Properties predicted by machine learning

## Pmmn Ag3Sn(001) on R-3m KNdTe2(10-14)
ML-r2SCAN+rVV10 with HSE06 band edges results
remark: this method failed a lab check; 4f levels left out
ΦBp: 0.96 eV